Surrogate-model predictions for materials that may not exist:

| Crystal | Space group | Case | Theory | EA [eV] |
|---|---|---|---|---|
| WSb2O6 | P-1 | (001) surface, from the bulk band edges | ML-DFT (r2SCAN) | 5.2 |
| CsRb7I29Cl4 | Pmmn | (001) surface, from the bulk band edges | ML-hybrid DFT (HSE06) | 4.5 |
| Sr2GaSbS5 | Pnma | (010) surface, from the bulk band edges | ML-hybrid DFT (HSE06) | 1.9 |
| Ba5As4 | Cmce | (100) surface, from the bulk band edges | ML-r²SCAN+rVV10 | 3.4 |
| ZrCO4 | I-4m2 | (001) surface, from the bulk band edges | ML-hybrid DFT (HSE06) | 3.2 |
| V(SbO4)F | C2/c | (001) surface, from the bulk band edges | ML-r²SCAN+U | 6.3 |
| GeBa2Te4 | C2/m | (001) surface, from the bulk band edges | ML-DFT (r2SCAN) | 3.4 |
| SrSnTeS6 | P312 | (11-22) surface, from the bulk band edges | ML-hybrid DFT (HSE06) | 4.7 |
| Ga5C3N | P6_3/mmc | (10-10) surface, from the bulk band edges | ML-hybrid DFT (HSE06) | 3.3 |
| Sr3La2UAs6 | C2/m | (111) surface, from the bulk band edges | ML-DFT (r2SCAN) | 3.2 |
| TlIrF6 | R-3 | (01-12) surface, from the bulk band edges | ML-DFT (r2SCAN) | 7.1 |
| SrSb2Xe5F22 | Fmmm | (010) surface, from the bulk band edges | ML-hybrid DFT (HSE06) | 5.3 |
| FeBi2C12Br4N8Cl4 | C2/c | (001) surface, from the bulk band edges | ML-hybrid DFT (HSE06) | 4.1 |
| AcI3 | R-3 | (10-11) surface, from the bulk band edges | ML-hybrid DFT (HSE06) | 3.0 |
| Ba7Al2Ge8Te7Se10 | P2_1 | (100) surface, from the bulk band edges | ML-hybrid DFT (HSE06) | 3.1 |
| In(SH)3 | P6_3/m | (21-30) surface, from the bulk band edges | ML-hybrid DFT (HSE06) | 3.5 |